Estimates, from a fitted model

# ML-estimated mean atomic volume [Å³]; ML-estimated energy of formation [eV/atom]; ML-estimated polycrystalline shear modulus [GPa]; ML-estimated Young's modulus [GPa]; ML-estimated thermal conductivity [W/(cm K)]
Ce₂Hg₅K | 27 -0.47 16.0 42.8 0.092
Mo₅As₃.₅Co₀.₅ | 15.7 -0.27 84 221 0.051
F₅SbTe | 17.9 -2.05 11.8 28.9 0.0088
Gd3Ge3Br2 (space group C2/m) | 25 -1.29 26.7 67 0.0262
Ba₂CaF₆ | 17.0 -4.21 30.5 76 0.0276
F₆Nb₂SSb | 17.0 -2.51 19.8 49.7 0.0181
AlCaO₄Tl | 12.6 -2.49 52 133 0.0307
PRbS₃ | 27 -0.83 6.5 16.6 0.0123
CoF₇SnTl₂ | 16.6 -2.23 18.0 45.4 0.0084
Mg₃Ni₂Sb | 17.5 -0.32 37.5 100 0.275
Sr₃Y₀.₇₅V₀.₂₅B₃O₉ (space group R3̄) | 12.6 -3.18 44.4 111 0.0205
Cl₂OTa (space group C2/m) | 20 -2.05 26.1 67 0.0347
Na₃N₀.₃Sb₀.₇ | 26 -0.38 14.5 34.8 0.0141
AgRbTe | 33 -0.70 13.7 35.3 0.0103
Cl₈OSSi₈ | 26 -0.94 7.4 18.6 0.0150
Al₂Pt₂Tm | 17.4 -1.14 40.6 114 0.275
K₅HC₂O₄ (space group P4/ncc) | 18.5 -1.40 11.3 28.6 0.0131
B₃GeHLiNaO₈ | 10.2 -2.32 35.0 85 0.0207
Bi₂K₃O₁₂Sb₃ (space group C2/c) | 15.1 -1.70 46.5 119 0.0182
As₈Br₂Cu₂Se₃ | 25 -0.20 13.7 35.0 0.0109
Al14In11Pt8 | 18.3 -0.60 49.2 131 0.312
Ba₂ClN | 27 -1.63 20.4 53 0.0129
CsMg2S3 | 27 -1.62 15.1 38.2 0.0158
CuLi₃N₄O₆ | 11.1 -0.77 16.9 44.0 0.0211
As₃LiNi₂O₁₀ | 11.3 -1.55 53 133 0.0368
Ba₅O₁₅P₂Ta₂ | 15.4 -3.24 43.1 112 0.0165
Mg₃NiTl | 19.5 -0.15 26.1 70 0.303
K₃C₀.₉₄Te₀.₀₆O₃F | 16.5 -2.17 14.2 35.4 0.0100
CaH₈C₄Cl₂O₅ | 11.3 -0.96 9.1 23.3 0.0143
Cs₂FO₃V | 21 -2.58 11.6 30.0 0.0092
InAlZnO4 (space group R-3m) | 11.2 -2.46 76 204 0.107
B₂CaSe₆Zr | 23 -1.01 18.8 48.4 0.0165